ML-r²SCAN+rVV10 predicts that LaAgSe2 (Cc) has a hole effective mass mh* of 0.7 m₀.

ML-r²SCAN+rVV10 with HSE06 band edges predicts that TeO2(101) with a Ni(001) overlayer has an n-type SBH of 1.8 eV.

ML-r²SCAN+rVV10 with HSE06 band edges predicts that Ti-terminated PbTiO3(100) with a Ba(110) overlayer has an n-type SBH of 0.2 eV.

ML-r²SCAN+rVV10 gives K6PbBr8 (R-3) a hole effective mass mh* of 11 m₀.

ML-DFT (r2SCAN) predicts that orthorhombic HfZn4N4 (Pnnm) (remark: without LO-TO splitting) has a highest-frequency Γ mode without LO–TO splitting of 760 cm⁻¹.

ML-r²SCAN with HSE06's shift gives amorphous bismuth barium oxide (Ba/(Bi+Ba) = 0.32) (remark: a learned potential made the glass; this method failed a lab check) a predicted Tauc gap of 3.0 eV.

ML-DFT (r2SCAN) gives monoclinic Ga17ZnN18 (Cm) a modulus of rigidity (G) of 104 GPa.

ML-r²SCAN+rVV10 with HSE06 band edges gives C_O in triclinic U2As3O12 (P-1) (in the growth that favours it most) (remark: further charges may be stable) a formation energy with the Fermi level at midgap of 5.9 eV.